A fitted model's guesses for possibly hypothetical materials

crystal & symmetry & system & functional & remark & result \\
\hline
orthorhombic MoO$_{3}$(100)/monoclinic ScNbO$_{4}$(010) interface & - & - & ML-r2SCAN+rVV10 with HSE06 band edges & - & valence offset (film less substrate) -1.61 eV \\
BaLa4Ti4O15 & P-3c1 & neutral Ti vacancy, Ti-rich & ML-r2SCAN meta-GGA & - & formation energy 13.46 eV \\
Ca1 Ga1 O4 Y1 & No. 63 & (110) face, from the bulk band edges & ML-r2SCAN meta-GGA & - & ionization energy 5.03 eV \\
Mo2 O11 P2 & No. 62 & Cl-for-O substitution (Cl$_{O}$), in the growth that favours it most & ML-r2SCAN with HSE06 band edges & further charges may be stable & formation energy with Fermi level in mid gap 0.56 eV \\
melt-quenched amorphous 57.1ZnO·27.1Al$_{2}$O$_{3}$·10.7Sc$_{2}$O$_{3}$·5Y$_{2}$O$_{3}$ & - & - & ML-HSE06 hybrid DFT & a learned potential made the glass & predicted gap with tail states 4.50 eV \\
tetragonal BaMoO$_{4}$(001) deposited on tetragonal In$_{2}$S$_{3}$(001) & - & - & ML-r2SCAN+rVV10 & this method failed a lab check & work of separation 0.70 J/m² \\
Sc(10$\bar{1}$0)/ML GaTe & - & - & ML-r2SCAN+rVV10 with HSE06 band edges & this method failed a lab check & electron barrier 1.24 eV \\
Bi4 Na6 O24 Sb3 Ta3 & No. 107 & - & ML-r2SCAN meta-GGA & - & electronic permittivity by r2SCAN 4.46 \\
Ag3 Cu1 In4 S8 & No. 1 & at 300 K & ML-r2SCAN+rVV10 & - & isotopically pure lattice thermal conductivity 0.96 W/(m K) \\
Al2 Pb2 Rb1 & No. 139 & (100) face & ML-r2SCAN+rVV10 & - & work function 3.50 eV \\
B2 Bi3 La6 & No. 139 & - & ML-r2SCAN meta-GGA & - & formation energy -0.78 eV/atom \\
B10 Ca1 Na6 O20 Zn1 & No. 16 & - & ML-r2SCAN meta-GGA & - & predicted band gap 4.77 eV \\